Surrogate-model predictions

Formula  Case  Method  E_B (neutral) [eV]
polar orthorhombic HfO2  Be on Hf's site next to Ti on Hf's site  surrogate HSE06  0.55